Estimates from a network trained on simulations for possibly hypothetical materials (not simulated directly)

Within ML-r2SCAN+rVV10, Ba3In2As4 in Pnnm, no. 58 is found to have a S-wave velocity VS of 2.08 km s⁻¹. Sr2PtSn6 in P-3m1 was studied in ML-DFT (r2SCAN), where its S-wave velocity VS equals 1.71 km s⁻¹. Within ML-DFT (r2SCAN), Be2GePdSe2S3 in C2/c, no. 15 is found to have a S-wave velocity VS of 2.62 km s⁻¹. Within ML-DFT (r2SCAN), SrMg6Ga12Tc2Sn9 in P1, no. 1 is found to have a S-wave velocity VS of 2.44 km s⁻¹.